In place of calculations or measurements, all entries below give a machine-learned model's estimate of what the named method would yield. Some random noise has been added.

Checked the estimated HSE06 hybrid DFT neutral-state binding energy for the nearest-neighbour pair of a single C adatom and one Fe atom in place of a host W atom in WS2 monolayer and got 1.6 eV.
The predicted segregation energy per atom (most stable interface position minus a position inside the semiconductor) for the NbH2/Si(110) heterointerface hosting an extra Pd atom between lattice sites (remark: an idealized interface), using estimated r2SCAN meta-GGA, is -1.68 eV.
Estimated r2SCAN+rVV10 | a film of In(101) on baddeleyite-type ZrO2(001) with B at a coverage of 1.20 ML at the interface (remark: this method failed a lab check: a work of adhesion's change between two substrates) | relaxed work of separation (impurity left on the energetically preferred surface) | 1.2 J/m^2
Property: binding energy (positive if they attract) (between neutral defects); system: a Li_i-Sc_i pair in diamond (C); estimated HSE06 hybrid DFT value: 3.01 eV.
When a Nb$_\text{i}$-In$_\text{Si}$ pair in zinc-blende SiGe (alloy in an ordered configuration) is treated with estimated HSE06 hybrid DFT, the binding energy (neutral pair from neutral constituents, isolated defects minus complex) is 1.5 eV.
As for one Al atom in place of a host Ge atom where Rh2Ge (Co2Si type) meets Ge(111) (remark: an idealized interface), the best-site segregation energy with estimated r2SCAN meta-GGA comes out at about -0.84 eV.
We report the estimated r2SCAN+rVV10 relaxed separation energy per unit area for the Os(0001)-on-rutile-type TiO2(100) interface carrying F at an areal density of 7.4 nm^-2 (remark: this method failed a lab check: a work of adhesion's change between two substrates) as 2.2 J/m^2.
As for Zn on Si's site next to interstitial Ta in diamond cubic Si (Fd-3m), the binding energy (positive = bound) for neutral pair from neutral constituents with estimated HSE06 hybrid DFT comes out at 2.3 eV.
Checked the estimated r2SCAN meta-GGA relaxed work of separation for the Ag(111)-on-MoB2(01-12) interface carrying 10.4 atoms/nm² of B (remark: not checked against measurements) and got 1.6 J/m^2.
In estimated r2SCAN+rVV10, the relaxed adhesion energy (work per area to split the interface, minimized over which surface keeps the impurity) associated with CuAu(101) bonded to C49-type TiSi2(010) with 3.2 Si atoms per square nanometre in between (remark: this method has passed no lab check, and failed one on pairs that react) is 2.45 J/m^2.
What does estimated HSE06 hybrid DFT give for the complex binding energy for neutral pair from neutral constituents (isolated defects minus complex) of a defect pair of vanadium incorporated on the Zr sublattice and an O vacancy defect in monoclinic ZrO2? 0.51 eV.
The entry for the complex formed by Br on the Si site and Zn on the Ge site in zinc-blende Si0.5Ge0.5 (F-43m, ordered alloy phase) records the estimated HSE06 hybrid DFT pair binding energy (neutral defects, positive means attraction) as 2.21 eV.
